Machine-learning estimates, not calculations

When P63/mmc Hf(0001) on Cmcm NbB(111) is calculated with ML-r²SCAN+rVV10, the ideal work of separation (W_sep) is 4.91 J m-2. When Bi2S3(100) covered by ScSe(100) is calculated with ML-r²SCAN+rVV10 (remark: this method failed a lab check: work of separation), the ideal work of separation (W_sep) is 1.01 J m-2.